# Properties predicted by machine learning for possibly hypothetical materials (not calculations)

Gd₂Th₂O₇ [C2/c, monoclinic] was studied in ML-hybrid DFT (HSE06) (remark: without LO-TO splitting), where its maximum zone-center phonon frequency (no LO-TO splitting) equals 628 1/cm.
BaPdSc₂O₆ [P2₁/c, monoclinic] was studied in ML-DFT (r2SCAN) (remark: without LO-TO splitting), where its maximum zone-center phonon frequency (no LO-TO splitting) equals 683 1/cm.
Within ML-DFT (r2SCAN), La₃Bi₅O₁₂ [I4̄3m, cubic] (remark: without LO-TO splitting) is found to have a maximum zone-center phonon frequency (no LO-TO splitting) of 618 1/cm.
Within ML-r2SCAN+rVV10, AgMg₂InSe₄ [Pmn2₁, orthorhombic] (remark: without LO-TO splitting) is found to have a maximum zone-center phonon frequency (no LO-TO splitting) of 289 1/cm.
MnPtO2 [R-3m] was studied in ML-r2SCAN+U (remark: without LO-TO splitting), where its maximum zone-center phonon frequency (no LO-TO splitting) equals 627 1/cm.
MgIn₂Sb₂ [P6₃/mmc, hexagonal] was studied in ML-DFT (r2SCAN) (remark: without LO-TO splitting), where its maximum zone-center phonon frequency (no LO-TO splitting) equals 217 1/cm.
B14H8Li2O4 [P21/c] was studied in ML-r2SCAN+rVV10 (remark: without LO-TO splitting), where its maximum zone-center phonon frequency (no LO-TO splitting) equals 2988 1/cm.
Within ML-r2SCAN+U, Sr₃Cr₂O₆ [P1̄, triclinic] (remark: without LO-TO splitting) is found to have a maximum zone-center phonon frequency (no LO-TO splitting) of 666 1/cm.
SnAs₂S₆ [R3, rhombohedral] was studied in ML-r2SCAN+rVV10 (remark: without LO-TO splitting), where its maximum zone-center phonon frequency (no LO-TO splitting) equals 407 1/cm.
Within ML-hybrid DFT (HSE06), K₃NiISi₃O₁₂ [Cc, monoclinic] (remark: without LO-TO splitting) is found to have a maximum zone-center phonon frequency (no LO-TO splitting) of 1114 1/cm.
Within ML-DFT (r2SCAN), Ba2(C2O4)(O2) [C2/m] (remark: without LO-TO splitting) is found to have a maximum zone-center phonon frequency (no LO-TO splitting) of 1509 1/cm.
Ga16PN15 [Im-3m] was studied in ML-DFT (r2SCAN) (remark: without LO-TO splitting), where its maximum zone-center phonon frequency (no LO-TO splitting) equals 572 1/cm.
Within ML-DFT (r2SCAN), BaZn₂F₆ [P2₁/m, monoclinic] (remark: without LO-TO splitting) is found to have a maximum zone-center phonon frequency (no LO-TO splitting) of 489 1/cm.
SmAuO₂ [P6₃/mmc, hexagonal] was studied in ML-r2SCAN+U (remark: without LO-TO splitting), where its maximum zone-center phonon frequency (no LO-TO splitting) equals 687 1/cm.
MnCr₃P₆Te₂O₂₄ [P1, triclinic] was studied in ML-r2SCAN+U (remark: without LO-TO splitting), where its maximum zone-center phonon frequency (no LO-TO splitting) equals 1212 1/cm.
Within ML-DFT (r2SCAN), Ag₄CdGe₂S₇ [Cc, monoclinic] (remark: without LO-TO splitting) is found to have a maximum zone-center phonon frequency (no LO-TO splitting) of 411 1/cm.